Estimated by a model fitted to DFT

Crystal  Theory  Work of separation [J m-2]
Nb₂C(100) [Pnma]/HfMo₂(110) [Fd3̄m]  ML-estimated r²SCAN+rVV10  4.74
Sr₄As₂O(001) [I4/mmm]/Bi₂MgO₆(100) [P4₂/mnm]  ML-estimated r²SCAN+rVV10  3.06
Pd₇Se₂(101̄) [P2₁/c]/V(100) [Im3̄m]  ML-estimated r²SCAN+rVV10  4.46
I4/mmm RbAgO(101) on Fm-3m K2Te(111)  ML-estimated r²SCAN+rVV10  0.42
P-4m2 CdZnTe2(001) [zincblende (100)] on Fm-3m SnTe(110)  ML-estimated r²SCAN+rVV10  0.49
P63/mmc Sc2O2S(0001) on F-43m CdS(100)  ML-estimated r²SCAN+rVV10  0.37
Pbam Ca2SnO4(010) on I4/mmm KrF2(112)  ML-estimated r²SCAN+rVV10  1.78
Hf₅Ge₃(101̄0) [P6₃/mcm]/Hf₃Ge₂(100) [P4/mbm]  ML-estimated r²SCAN+rVV10  3.46